Estimates, from a fitted model

# ML-estimated zero-frequency dielectric constant; ML-estimated Debye temperature [K]
strontium yttrium tantalum oxide (Sr₃YTa₃O₁₂) | 28.5 414
calcium tantalum niobium oxide (Ca₅Ta₂Nb₂O₁₅) | 34.0 486
Ca4GdBi3O10 | 18.9 315
niobium copper oxide (Nb₄Cu₅O₁₅) | 15.9 370
Sr₂SmSbO₆ | 16.9 446
Li₂TiAs₄O₁₃ | 10.5 462
potassium zirconium gadolinium oxide (KZr₂GdO₆) | 34.9 518
SrIn2PbO6 (P4mm) | 19.6 370
NbMo2S2O10 | 12.2 330
Rb₃HS | 8.4 174
scandium iron selenide (Sc₈FeSe₁₃) | 19.1 284
Cs6Ba2O5 | 12.8 131
calcium strontium manganese oxide (Ca₀.₇₂Sr₀.₂₈MnO₃) | 36.3 609
niobium copper oxide (Nb₄CuO₁₁) | 30.1 540
Pb₀.₈₂Si₀.₁₈Te | 199 161
KNaSm₀.₄Gd₀.₆TaO₅ (P4/nmm, No. 129) | 15.4 362
NaGaP₂O₇ | 8.0 554
GdGeAsO₆ | 12.3 499
La2Ti2GeO9 | 31.8 455
dysprosium titanium sulfide (DyTiS₃) (Pnma, No. 62) | 18.3 325
cadmium zinc arsenide (Cd₀.₈₇Zn₀.₁₃As₂) | 16.7 222
platinum zinc sulfide (Pt₀.₉₁₁₈Zn₀.₀₅₈₂S₂) | 16.7 261
PdMgO3 | 11.1 537
ZnMn₂(PO₄)₂ | 8.9 465